Machine-learning estimates, not calculations

compound & system & theory & result \\
\hline
3C-SiC & B_C-S_C pair & estimated HSE06 & binding energy evaluated at the valence band's top 0.11 eV \\
monoclinic HfO2 & B in interstitial configuration in the +1 charge state & estimated r2SCAN & migration energy 1.27 eV \\
wurtzite GaN & substitutional Y on the Ga site with Li occupying one Ga site as its nearest neighbour & ML-HSE06 & binding energy (Fermi level at the valence band's top) 0.41 eV \\